HfInFeRuAs2 (Pmn21) by ML-r2SCAN → incompressibility 123 GPa
YFe₃Ga₄O₁₂ (Im3̄), (Ga_Fe + Fe_Ga) defect complex, charge: 0 by ML-r²SCAN+U → defect formation energy E_form of a closely spaced antisite pair 0.44 eV
Bi₂CdS₄ (Fd3̄m) by ML-DD-r²SCANH with spin-orbit coupling → estimated band-gap energy 1.49 eV
InAl₄N₅ (Cmc2₁), temperature: 300 by ML-r²SCAN+rVV10 → average lattice thermal conductivity κ_L at 300 K without isotope scattering (Boltzmann transport equation, r2SCAN) 76 W m-1 K-1
AgPb₆Au₂ (P2) by ML-r²SCAN+rVV10 → rigidity modulus 12.2 GPa
K3FeCl5 (I422), (100) surface by ML-r²SCAN+U+rVV10 → E_surf 0.28 J/m²
Sr₂Hf₃S₈ (001) surface (C2/m) by ML-r2SCAN → E_surf 0.51 J/m²
BiZrIrO₆ (P3̄1c) by ML-r2SCAN → plasma frequency 1.15 eV